ML estimates for possibly hypothetical materials (not calculations).

* IrZrLiSi [F-43m], point defect V_Zr: ML-r²SCAN with HSE06 band edges (remark: further charges may be stable) E(0/-) - E_VBM 0.39 eV
* ZrPd3/3C-SiC(001) Schottky junction: ML-r²SCAN γ_int 1.60 J/m^2
* amorphous Si0.41Sc0.35Al0.24Ox: an ML model of a learned potential ρ 2.87 g/cm³
* In2NbO5 [Pbcn]: ML-r²SCAN K0 151 GPa
* ScZrBe8B2 [P6/mmm]: ML-r²SCAN G 161 GPa
* Li2CsRbO2 [Pcca]: ML-r²SCAN+rVV10 K0 34.7 GPa
* Fe2Sr2AsO3 [P4/nmm], point defect Sr_As, optimal growth conditions for forming the defect: ML-r²SCAN with HSE06 band edges (remark: further charges may be stable) defect formation energy E^f for a mid-gap Fermi level 3.72 eV
* Zr2CaSrO6 [Cmmm]: ML-r²SCAN (remark: without LO-TO splitting) maximum zone-center phonon frequency (no LO-TO splitting) 783 cm^-1
* V3B2 on ZnO(000-1): ML-r²SCAN with HSE06 band edges (remark: this method failed a lab check) Schottky barrier to the conduction band 0.11 eV
* MgLiB3C3(11-20) [R-3c]: an ML model of the study of adsorption in HSE06+D4 (starting from r²SCAN+rVV10's structures) HSE06-D4 Ead of S -2.05 eV
* SmAlO3 [Pnma], (121) surface, from the bulk band edges: ML-HSE (remark: 4f levels left out) ionization potential (IP) 7.95 eV
* Sc5NiGa2 [Pbam]: ML-r²SCAN heat of formation -0.49 eV/atom
* P42/mnm RuIn3(100) on R-3m Bi3Se4(0001): ML-r²SCAN+rVV10 (remark: this method failed a lab check) W_sep 1.10 J/m^2
* Zr3Al5MoN7 [Pc]: ML-r²SCAN intrinsic resistivity at 300 K 38.9 uOhm cm
* silver (Ag) [P6_3/mmc], dilute Ni solute: ML-r²SCAN dissolution energy from the elemental solute 0.93 eV
* NaLiTe [Pnma], (100) surface: ML-r²SCAN ionization potential (IP) 3.59 eV